At the ML-r2SCAN+rVV10 level, RhP2Te2Se2 (space group C2/m) shows a cohesive energy (E_coh) of 3.51 eV atom⁻¹.
At the ML-r2SCAN+rVV10 level, BaBi2GeTe5 (space group P-1) shows a cohesive energy (E_coh) of 3.24 eV atom⁻¹.
At the ML-r2SCAN level, Ti2GeO6 (space group P42/mnm) shows a cohesive energy (E_coh) of 6.17 eV atom⁻¹.
According to ML-r2SCAN+rVV10, In2Te2Se (space group P21/m) has a cohesive energy (E_coh) of 3.05 eV atom⁻¹.
According to ML-r2SCAN, Zn20Ge2Si18AsN39 (space group P1) has a cohesive energy (E_coh) of 4.75 eV atom⁻¹.
At the ML-r2SCAN level, Ti5Ru4In (space group P21/m) shows a cohesive energy (E_coh) of 5.77 eV atom⁻¹.
At the ML-r2SCAN level, CuPd5S8 (space group C2/m) shows a cohesive energy (E_coh) of 3.73 eV atom⁻¹.
At the ML-r2SCAN+rVV10 level, Cs2ScYS4 (space group P-3m1) shows a cohesive energy (E_coh) of 4.93 eV atom⁻¹.
At the ML-r2SCAN level, Zr2Ag3Co4 (space group C2/m) shows a cohesive energy (E_coh) of 4.33 eV atom⁻¹.
At the ML-r2SCAN+rVV10 level, BaCuSnSb (space group Pnn2) shows a cohesive energy (E_coh) of 3.72 eV atom⁻¹.
At the ML-r2SCAN level, BaAlGa (space group P213) shows a cohesive energy (E_coh) of 3.23 eV atom⁻¹.
At the ML-r2SCAN level, FePdO3 (space group P-1) shows a cohesive energy (E_coh) of 4.48 eV atom⁻¹.
According to ML-r2SCAN, Na2MnAlH4 (space group P3m1) has a cohesive energy (E_coh) of 2.48 eV atom⁻¹.
According to ML-r2SCAN+rVV10, NbAl2SbO8 (space group I-43m) has a cohesive energy (E_coh) of 6.00 eV atom⁻¹.
According to ML-r2SCAN+rVV10, InAlTaSe5 (space group P1) has a cohesive energy (E_coh) of 4.32 eV atom⁻¹.
At the ML-r2SCAN level, Ni2As3Pd3Pt4 (space group P1) shows a cohesive energy (E_coh) of 4.70 eV atom⁻¹.
At the ML-r2SCAN level, PuMo3B2 (space group P6/mmm) shows a cohesive energy (E_coh) of 5.67 eV atom⁻¹.
According to ML-r2SCAN, Al3Pd8Hg (space group Cm) has a cohesive energy (E_coh) of 4.25 eV atom⁻¹.
According to ML-r2SCAN, K3BaIn2P3 (space group Iba2) has a cohesive energy (E_coh) of 2.84 eV atom⁻¹.
At the ML-r2SCAN level, CsRbGeF6 (space group P312) shows a cohesive energy (E_coh) of 4.12 eV atom⁻¹.
According to ML-r2SCAN, V2Au (space group P4/nmm) has a cohesive energy (E_coh) of 4.37 eV atom⁻¹.
According to ML-r2SCAN+rVV10, YHICl (space group P1) has a cohesive energy (E_coh) of 4.07 eV atom⁻¹.
At the ML-r2SCAN+rVV10 level, Cs2MnOS (space group Imm2) shows a cohesive energy (E_coh) of 3.69 eV atom⁻¹.
According to ML-r2SCAN, HfZrMn4 (space group I422) has a cohesive energy (E_coh) of 4.31 eV atom⁻¹.